Crystal; Space group; Case; Method; Remark; Result
tetragonal Zn2Ca5Ge; I4/mcm; -; ML-r2SCAN; -; modulus of rigidity (G) 17 GPa
Bi4TiO8; C2/m; O vacancy, in the growth that favours it most; ML-r2SCAN with HSE06 band edges; further charges may be stable; defect formation energy with E_F halfway between the VBM and CBM -0.2 eV
Zn2Ga2AsPSe2; C2/c; at 300 K; ML-r2SCAN; -; lattice thermal conductivity κ_l in the absence of isotopic disorder 15 W/(m K)
Y37Sb46Se17 glass; -; -; ML-r2SCAN with HSE06's shift; "a learned potential made the glass; this method failed a lab check"; predicted Tauc gap 1.4 eV
AuTiS2; P63/mmc; -; ML-r2SCAN; -; predicted E_g 0.0 eV
(100) monoclinic Ti2HfO6 surface; P2_1/c; -; ML-r2SCAN+rVV10; -; ionization potential 7.9 eV
tetragonal In4PdSc5; P4/mmm; -; ML-r2SCAN; -; bulk elastic modulus 78 GPa
HgxCd1−xTe (x = 0.375)/HgxCd1−xTe (x = 0.4375) heterojunction on CdTe(001); -; -; ML-HSE06 with spin–orbit coupling; this method failed a lab check; E_v(Hg0.375Cd0.625Te) - E_v(Hg0.4375Cd0.5625Te) 0.0 eV